Approximate values from a learned model for materials that may not exist (not simulated directly)

| crystal | symmetry | theory | ω$_{p}$ [eV] |
|---|---|---|---|
| GdOs$_{2}$B$_{2}$ | Fddd | ML-r2SCAN | 2.9 |